Machine-learning estimates, not calculations

beta-Ga2O3, niobium–chromium defect pair (Nb(Ga)–Cr(i)) by ML-estimated HSE -> binding energy (positive if they attract) (between neutral defects) 0.55 eV